# ML estimates for materials that may not exist

compound	space group	case	functional	remark	result
YAg5Te4	P2/c, No. 13	-	ML-GW (G0W0 from r2SCAN)	-	predicted VBM–CBM gap 1.03 eV
BeSnAs2	I-42d	Al on Sn's site	ML-r2SCAN with HSE06 band edges	further charges may be stable	transition level ε(-1/0) measured from the VBM 0.02 eV
amorphous 58.9B2O3-28La2O3-13.1SiO2 (mol%)	-	-	ML-r2SCAN+rVV10	a learned potential made the glass	elastic modulus (E) 63 GPa
indium vanadate	P2/c, No. 13	Co dopant on an In site	ML-r2SCAN with HSE06 band edges	further charges may be stable	transition level ε(0/+1) measured from the VBM 1.08 eV
Sc2Cu3As2P3	C2/m, No. 12	-	ML-r²SCAN	-	ωp 3.11 eV
BaHfAg4	Cmmm, No. 65	-	ML-r²SCAN	-	predicted VBM–CBM gap 0.00 eV
wolframite InNbO4(110)/rhombohedral CsGeI3(11-20) stack	-	-	ML-r2SCAN+rVV10 with HSE06 band edges	-	valence band offset (InNbO4 relative to CsGeI3) -3.09 eV
Li2CdBi	Fm-3m	Cd and Bi on each other's sites, charge: 0	ML-r²SCAN	-	energy required to interchange two atoms on nearby lattice sites 0.62 eV
YAg2GaS4	P1, No. 1	-	ML-DD-r2SCANH with spin-orbit coupling	-	predicted VBM–CBM gap 2.33 eV
Pd(001)/BN(110) (zinc blende type)	-	-	ML-r2SCAN+rVV10 with HSE06 band edges	-	electron barrier height 3.19 eV
BaRu2In9	P6/mmm, No. 191	neutral Ba vacancy, Ba-rich	ML-r²SCAN	-	ΔEf 2.70 eV
YCo2AuSi2	Imma, No. 74	(110) slab	ML-r²SCAN	-	surface energy 1.69 J/m2
Ba0.5Pb0.5HfO3/Sr0.5Pb0.5SnO3 interface (substrate: Sr0.5Ca0.5ZrO3(001))	-	-	an ML model of a dielectric-dependent hybrid + SOC	this method failed a lab check	valence band offset (Ba0.5Pb0.5HfO3 relative to Sr0.5Pb0.5SnO3) 0.10 eV
amorphous Si27Sb19Se50Te4	-	-	ML-r2SCAN+rVV10	a learned potential made the glass	density 4.00 g/cc
ZrFe4Ge2	P42/mnm	(211) surface	ML-r²SCAN	-	fluorine adsorption energy calculated with the r²SCAN functional -1.82 eV
K4NiPtC4	P-3m1, No. 164	-	ML-HSE06 with spin-orbit coupling	-	predicted VBM–CBM gap 1.52 eV
CuVPO6	C2/c, No. 15	at 300 K	ML-r²SCAN	-	phonon thermal conductivity of the isotopically pure crystal 4.6 W/(m·K)
Y3Se3S	I4_132, No. 214	-	ML-r2SCAN, from the Fermi surface	-	average plasma frequency ωp 2.67 eV
Mg3Zr9C2Ir10	P-3m1, No. 164	-	ML-r²SCAN	-	modulus of rigidity (G) 83 GPa
TaCu on amorphous SiO2	-	-	ML-r²SCAN	a learned potential made the glass; this method failed a lab check	EWF 4.05 eV
Y3Ni3Al	Cmcm, No. 63	-	ML-r²SCAN	-	compression modulus 91 GPa
C26H22Si4O10Sr2	P-1, No. 2	-	ML-r2SCAN+rVV10	-	predicted VBM–CBM gap 3.24 eV
GaP/Al0.25Ga0.75P on GaAs0.3125Sb0.6875(001)	-	-	ML-HSE06 + SOC	this method failed a lab check	valence band offset (GaP relative to Al0.25Ga0.75P) 0.13 eV
CsRbPdS2	Imm2	-	ML-r2SCAN+rVV10	without LO-TO splitting	highest optical phonon frequency at Γ 319 cm^-1